Estimates, from a fitted model

For each compound: ML-estimated volume per atom [Å³]; ML-estimated linear thermal expansion coefficient [10⁻⁶ K⁻¹]; ML-estimated formation enthalpy [eV/atom]; ML-estimated Debye temperature [K]; ML-estimated thermal conductivity k [W/(m K)]
Gd<sub>2</sub>SiCO<sub>7</sub>: 11.72, 10, -3.1, 449, 2.3
Ir<sub>0.8</sub>Mn<sub>0.2</sub>O<sub>2</sub>: 10.48, 4.6, -1.0, 449, 51
EuSiHgSe4: 26.9, 13, -1.0, 177, 0.78
CdPd<sub>2</sub>H<sub>10</sub>C<sub>3</sub>SeO<sub>2</sub>: 10.87, 24, -0.36, 239, 1.3
GeC<sub>6</sub>Sb<sub>2</sub>H<sub>18</sub>O<sub>2</sub>F<sub>4</sub>: 11.00, 27, -0.53, 215, 1.4
hexagonal CaTlGa (space group P-62m): 24.6, 20, -0.39, 223, 15
BCoP2Ru2W: 11.92, 9, -0.46, 415, 8.0
ZnH4SO6: 9.43, 19, -1.4, 396, 1.3
DyAgAs<sub>2</sub>: 20.2, 14, -0.8, 257, 17
Rb2Cr5Se13: 23.7, 18, -0.70, 204, 1.6
CaTlBr<sub>3</sub>: 32.6, 28, -1.8, 139, 0.48
VTeP: 18.73, 12, -0.52, 307, 4.4
K<sub>3</sub>GeF<sub>7</sub>: 15.53, 28, -3.0, 290, 1.2
NaSbBr<sub>4</sub>: 33.1, 34, -1.0, 131, 0.43
KBaFeF<sub>6</sub>: 15.74, 19, -3.2, 283, 1.9
Sm3.92Ho0.08Au2O9: 14.30, 9, -2.7, 339, 2.3
Hf2Co: 18.01, 11, -0.35, 210, 9
Ba<sub>2</sub>GaTe<sub>4</sub>: 36.5, 17, -1.3, 156, 0.71
KBeP: 21.4, 19, -0.58, 440, 12
Li<sub>8</sub>Be<sub>5</sub>Sc<sub>6</sub>O<sub>18</sub>: 9.66, 11, -3.2, 723, 6.0
KHoO<sub>2</sub>: 15.94, 13, -3.1, 400, 5.3
triclinic C<sub>7</sub>I<sub>6</sub> (space group P-1): 25.7, 31, 0.36, 145, 2.6
Ba0.1Sr0.9F2 (space group Fm-3m): 16.75, 20, -4.2, 362, 4.4
CuRe<sub>2</sub>PbO<sub>7</sub>: 12.88, 9, -1.5, 321, 1.9
Ho3Co3SeO11: 11.88, 10, -2.4, 419, 2.4
Pb<sub>6</sub>Ca<sub>2</sub>Si<sub>3</sub>TaO<sub>18</sub>: 14.90, 10, -2.3, 299, 1.0
Sr<sub>0.97</sub>Ba<sub>0.03</sub>Ir<sub>2</sub>: 19.17, 11, -0.27, 204, 11
BaH<sub>14</sub>N<sub>2</sub>F<sub>2</sub>: 9.41, 27, -0.69, 311, 1.8
K<sub>2</sub>CoS<sub>2</sub>O<sub>6</sub>: 15.02, 22, -1.7, 346, 2.2
Ba<sub>5</sub>V<sub>3</sub>S<sub>6</sub>O<sub>7</sub>: 21.1, 15, -2.4, 255, 1.3
SiPrY: 26.7, 10, -0.72, 281, 4.6
Ba2C2F3NdO6: 14.01, 18, -3.0, 334, 1.3